Rough figures, taken from calculations and perturbed at random.

If you need the change in band lineup (In0.25Ga0.75N minus GaN) for the B-for-Ga or B-for-In substitution at the heterointerface of In0.25Ga0.75N on (0001)-oriented GaN (0.71×10¹⁴ per cm²), approximate r2SCAN gives 0.1 eV.
The short answer is that the approximate r2SCAN E_seg,min for Sb-doped Co at 650 K is -1.04 eV.
Approximate r2SCAN E_seg,min for P-doped Cu at 500 K: -1.0 eV.
What does approximate r2SCAN (Ansatz, on VASP's structure) give for the electron barrier height shift of a-Ti0.50Si0.50/Si (wide contact sample 3, dopant: Al_Si, plane 5, site 3, NN: 4 Si)? 0.2 eV.
We consider the a-Al2O3/crystalline WN interface (remark: a learned potential made the glass; doubtful), for which the approximate r2SCAN with HSE06 band edges Schottky barrier to the valence band is about 4.0 eV.
Approximate r2SCAN puts the minimum energy found with respect to the nearest pair for charge -2 and defect–defect distance 5.08 Å for a complex of P incorporated on the S sublattice and Ta incorporated on the Mo sublattice in molybdenite (MoS2) (P63/mmc) at -0.21 eV.
Going by approximate r2SCAN, the minimum energy found with respect to the nearest pair for charge +2 and defect–defect distance 4.28 Å for a complex of Ti incorporated on the Hf sublattice and an O vacancy in baddeleyite-type HfO2 should be about 0.40 eV.
At the approximate PBE0 level, the association energy (> 0 is attractive) for Al_{Si}^{-1} + Al_{Si}^{0} -> (Al_{Si}–Al_{Si})^{-1} for Al on Si's site next to Al on Si's site in β-Si3N4 (P63/m) is 0.54 eV.
Approximate r2SCAN (VASP, relaxed) predicts the segregation energy with respect to a bulk site for P for Si in plane 2 (site 1, with 4 Si as neighbours) at a contact of amorphous Ni0.50Si0.50 on Si, sample 3 to be -1.2 eV.
Method: approximate HSE06; property: segregation energy from bulk GaAs; structure: the B-for-Al or B-for-Ga substitution at the heterointerface of AlAs on (001)-oriented GaAs (1.56×10¹⁴ per cm²); value: -0.08 eV.
With exchange and correlation described by approximate r2SCAN+rVV10 with HSE06 band edges, the Schottky barrier to the conduction band for monolayer Bi2Te3 on As(0001) (remark: this method failed a lab check: a barrier's change between two contacts, against spectra) is -0.39 eV.
Approximate r2SCAN predicts the association energy (> 0 is attractive) for S_{O}^{0} + N_{i}^{+1} -> (S_{O}–N_{i})^{+1} for a complex of S incorporated on the O sublattice and N at an interstitial site in baddeleyite-type HfO2 (remark: S_O–N_i(+1) can rearrange into a lower defect; S_O–N_i can rearrange into a lower defect; N_i can rearrange into a lower defect; a level of S_O–N_i may be missing) to be about 1.36 eV.
